Within ML-r²SCAN, CuPt$_5$Zn$_2$ [P4/mbm] is found to have an ω$_p$ of 5.18 eV. BaPd2Sb2 [Pmma] was studied in ML-r²SCAN, where its room-temperature resistivity equals 37.2 μΩ·cm. Within ML-r²SCANh, monoclinic zinc diarsenide is found to have an E$_f$ of -0.26 eV per atom. Within ML-r²SCAN, a dilute Nb impurity in hafnium [P6/mmm] is found to have a solution energy relative to the elemental solute of 0.62 eV. Within ML-r²SCAN+rVV10, amorphous Si44N33Zr23 oxynitride with 20% N (remark: a learned potential made the glass) is found to have a density (d) of 3.72 g cm⁻³. ScPd3 on ZnS(001) was studied in ML-r²SCAN, where its γ$_{int}$ equals 0.20 J m⁻². BaSnS3 [Pnma] (at 300 K) was studied in ML-r²SCAN+rVV10, where its isotopically pure κ$_{ph}$ equals 2.82 W/m·K. amorphous Hf85Ti15 oxide was studied in ML-r²SCAN+rVV10 (remark: a learned potential made the glass), where its ΔE$_{form}$ equals -3.68 eV per atom. Mg$_3$Zr$_4$Ta$_3$Mn$_{12}$Mo [P-4m2] was studied in ML-r²SCAN, where its modulus of elasticity in shear equals 59 GPa. Within ML-r²SCAN, the interchange of one Ca atom and one In atom in Ca$_3$InN$_3$ [Pnma] (charge: 0) is found to have a formation energy of a close antisite pair of 1.45 eV. Within ML-HSE06, Eu$_3$AuO$_6$ [P-1] is found to have a high-frequency dielectric constant of 4.63. The (103) surface of CaCeP2 [I41/amd] (from the bulk band edges) was studied in ML-HSE06, where its ionisation energy equals 4.45 eV. Within ML-r²SCAN with hybrid band edges, a-Si$_{0.7}$Be$_{0.3}$O$_{1.7}$ in contact with GaN (remark: a learned potential made the glass; this method failed a lab check) is found to have a conduction band offset (CBO, barrier for electrons) of 4.10 eV. Within ML-r²SCAN, the a-HfO$_2$–CdIr interface, with 4.5 interfacial O atoms per nm² (remark: a learned potential made the glass) is found to have a W$_{sep}$ (unrelaxed) of 2.63 J m⁻². The (101) surface of InAlP2 [I-42d] (from the bulk band edges) was studied in ML-r²SCAN, where its ionisation energy equals 5.34 eV. A Fe substitutional on Zn in ordered ZnSe$_{0.2}$S$_{0.8}$ [R3m] was studied in ML-HSE06 (remark: further charges may be stable), where its E(+1/0) - E$_{VBM}$ equals 0.41 eV. bixbyite-structured Sc$_2$O$_3$ (110) covered by Pd (111) was studied in ML-r²SCAN+rVV10 with HSE06 band edges, where its n-type Schottky barrier height equals 2.98 eV. amorphous Ta$_{18.2}$Si$_{7.9}$Hf$_{4.2}$O$_{69.7}$ was studied in ML-r²SCAN+rVV10 (remark: a learned potential made the glass), where its tensile modulus equals 85 GPa. a CrFeNi$_2$(100) slab [I4/mmm] was studied in ML-GGA-PBEsol, where its γ$_{surf}$ equals 2.91 J m⁻². amorphous Y$_{33.7}$B$_{7.9}$O$_{50.2}$N$_{8.2}$ was studied in ML-r²SCAN with HSE06's shift (remark: a learned potential made the glass; this method failed a lab check), where its predicted E$_g$ (Tauc) equals 4.09 eV. Within ML-r²SCAN+rVV10, amorphous indium-arsenic-antimony-selenium (26 at.% In, 4 at.% As, 17 at.% Sb and 53 at.% Se) (remark: a learned potential made the glass) is found to have a density (d) of 5.50 g cm⁻³. the Ga$_{0.6875}$Al$_{0.3125}$As–Al$_{0.8125}$Ga$_{0.1875}$As$_{0.875}$Sb$_{0.125}$ heterointerface grown on In$_{0.048}$Ga$_{0.952}$As(001) was studied in ML-HSE06 with spin–orbit coupling (remark: this method failed a lab check), where its valence band offset of Al$_{0.3125}$Ga$_{0.6875}$As with respect to Al$_{0.8125}$Ga$_{0.1875}$As$_{0.875}$Sb$_{0.125}$ equals 0.04 eV. Within ML-HSE06, AgVO(YO$_4$) [C2/c] is found to have a high-frequency dielectric constant of 4.81. Within ML-r²SCAN+U, Ca$_4$GeTeV$_2$O$_{12}$ [C2/c] (remark: without LO-TO splitting) is found to have a highest phonon wavenumber at q = 0 (without LO–TO splitting) of 852 cm^-1. Within ML-r²SCAN, the a-Al$_2$O$_3$–crystalline NbAlC$_2$ interface, with 4.5 interfacial O atoms per nm² (remark: a learned potential made the glass; this method failed a lab check) is found to have an effective work function of 3.98 eV. Ta$_2$WMo$_2$Si$_3$ [Ibam] was studied in ML-GGA-PBEsol, where its E$_f$ equals -0.49 eV per atom. A N substitutional on S in ZnP$_2$S$_6$ [C2/c] was studied in ML-HSE06 (remark: further charges may be stable), where its E(0/−1) - E$_{VBM}$ equals 0.53 eV. Within ML-HSE06, K$_2$Tl$_4$Se$_4$S$_2$O$_{21}$ [Pbam] is found to have a predicted band gap E$_g$ of 4.60 eV. Au$_3$Pd$_4$Sb [R-3m] was studied in ML-r²SCAN, where its E$_f$ equals -0.19 eV per atom. An I vacancy defect in cobalt(II) iodide [Fm-3m] was studied in ML-DD-RSH-CAM (remark: further charges may be stable), where its E(+1/0) - E$_{VBM}$ equals 1.94 eV. the Zr$_2$Cu/ZnO (10-10) interface was studied in ML-r²SCAN with HSE06 band edges (remark: this method failed a lab check), where its n-type Schottky barrier height equals -0.24 eV. Na$_3$LaO$_3$ [Pm-3m] was studied in ML-r²SCAN, where its K$_0$ equals 77 GPa.